ML-r2SCAN gives Fe2ZnSi in I4/mmm a permittivity at 633 nm (ε1) of 2.0.
ML-r2SCAN gives cubic tungsten chromium nitride (W3Cr3N) in Fd-3m a mean phonon frequency of 250 cm-1.